Estimates from a network trained on simulations.

Hf2Ni9Sn (space group P4/mmm), (110) surface
functional: ML-r2SCAN
mean in-plane tensile surface stress: 2.2 N/m